These calculated values have been blurred a little, so none is exact

{"compound": "baddeleyite-type hafnium oxide", "system": "complex formed by substitutional Zr on the Hf site and substitutional Lu on the Hf site", "method": "approximate DFT-HSE06", "association energy (Fermi energy at mid-gap, positive if bound) [eV]": 0}
{"compound": "HfZrO4 (HZO)", "space_group": "Pc", "system": "substitutional Ga on the Hf site, ordered alloy", "method": "approximate DFT-HSE06", "remark": "the host may rearrange around Ga_Hf(+1)", "(0/+1) defect level below the bottom of the conduction band [eV]": 5.14}
{"compound": "wurtzite gallium nitride", "system": "complex formed by substitutional Mn on the Ga site and substitutional B on the Ga site", "method": "approximate DFT-HSE06", "association energy (B_Ga⁰ + Mn_Ga⁺² → (B_Ga-Mn_Ga)⁺², positive if bound) [eV]": 0.59}
{"compound": "MgO", "space_group": "Fm-3m", "system": "Ca migration by the vacancy mechanism, rock-salt, on Mg's site, paired with a vacancy of Mg, charge -2", "method": "approximate DFT-r2SCAN", "energy barrier for three-dimensional migration [eV]": 2.42}
{"compound": "Si2N2O (disilicon dinitride oxide)", "space_group": "Cmc2_1", "system": "complex formed by interstitial H and a Si vacancy defect", "method": "approximate DFT-HSE06", "remark": "the host may rearrange around v_Si–H_i(0); v_Si–H_i(0) may not be converged; v_Si can rearrange into a lower defect", "association energy (neutral pair from neutral constituents, positive if bound) [eV]": 4.83}
{"compound": "tetragonal strontium titanate", "space_group": "I4/mcm", "system": "substitutional Mg on the Ti site", "method": "approximate DFT-HSE06", "remark": "sensitive to the host's soft mode; the perfect host can distort, which the reference lacks; the host may rearrange around Mg_Ti(0)", "(-2/0) defect level above the top of the valence band [eV]": 0.52}
{"compound": "α-quartz silica", "space_group": "P3_221", "system": "complex formed by interstitial H and substitutional C on the O site", "method": "approximate DFT-HSE06", "remark": "the host may rearrange around C_O–H_i(-3); C_O–H_i(-3) may not be converged; at or just beyond a band edge in HSE06", "(-3/-1) defect level above the top of the valence band [eV]": 7.93}
{"compound": "HfSiO4 (hafnium silicate)", "space_group": "I4_1/amd", "system": "Co_i migration, zircon-type, 1+ charge state, unpaired electrons: 2", "method": "approximate DFT-r2SCAN", "remark": "By the program's test, r2SCAN's top is a crossing of two electronic states, and not a smooth saddle", "E_mig along [0 0 1] [eV]": 0.43}